These calculated values have been blurred a little, so none is exact

approximate hybrid DFT (HSE06) predicts that the Fe(Ga)–In(Ga) complex in wurtzite GaN has a (0/-) charge transition level above the VBM of 2.67 eV.

approximate hybrid DFT (HSE06) predicts that C on O's site next to F on O's site in α-Al2O3 (R-3c) (remark: C_O–F_O(+7) has rearranged away from the named sites; C_O–F_O(+7) may not be converged; C_O–F_O(+5) may not be converged; the host may rearrange around C_O–F_O(+5)) has a (7+/5+) charge transition level above the VBM of 0.14 eV.

approximate hybrid DFT (HSE06) gives the C(P)–P(In) complex in zinc-blende InP (F-43m, No. 216) a (0/-) charge transition level above the VBM of 1.68 eV.

approximate hybrid DFT (HSE06) gives the C(O)–C(O) complex in monoclinic ordered Hf0.5Zr0.5O2 (Pc, No. 7) (ordered alloy phase) (remark: the host may rearrange around C_O–C_O(+6); C_O–C_O(+6) may not be converged; a level of C_O–C_O may be missing) a (6+/4+) charge transition level above the VBM of 1.56 eV.

approximate hybrid DFT (HSE06) gives C on N's site next to Si on B's site in h-BN (P63/mmc) a (+/0) charge transition level above the VBM of 1.42 eV.

approximate hybrid DFT (HSE06) gives the Ba(Hf)–C(O) complex in baddeleyite-type HfO2 (remark: the host may rearrange around Ba_Hf–C_O(+4); Ba_Hf–C_O(+4) may not be converged) a (4+/2+) charge transition level above the VBM of 2.58 eV.

approximate hybrid DFT (HSE06) predicts that the O(i)–O(i) complex in hexagonal La2O3 has a (0/2-) charge transition level above the VBM of 1.41 eV.

approximate hybrid DFT (HSE06) predicts that the Al(Si)–Al(Si) complex in α-quartz SiO2 (P3221, No. 154) has a (0/-) charge transition level above the VBM of 1.37 eV.

approximate hybrid DFT (HSE06) predicts that the V(Be)–H(i) complex in alpha-BeO has a (-/3-) charge transition level above the VBM of 7.89 eV.

approximate hybrid DFT (HSE06) predicts that the In(Si)–Zn(Si) complex in diamond cubic Si has a (0/-) charge transition level above the VBM of 0.09 eV.

approximate hybrid DFT (HSE06) predicts that the point defect Mg(Sn) in rutile SnO2 (P42/mnm, No. 136) (remark: the host may rearrange around Mg_Sn(+1)) has a (+/0) charge transition level above the VBM of 0.8 eV.

approximate hybrid DFT (HSE06) predicts that the In(Ga)–Li(Ga) complex in beta-Ga2O3 has a (0/-) charge transition level above the VBM of 0.59 eV.

approximate hybrid DFT (HSE06) predicts that the B(Si)–B(Si) complex in 3C-SiC (F-43m, No. 216) has a (-/2-) charge transition level above the VBM of 0.73 eV.

approximate hybrid DFT (HSE06) predicts that Ge on In's site next to Zn on In's site in bixbyite In2O3 (Ia-3) has a (+/0) charge transition level above the VBM of 0.82 eV.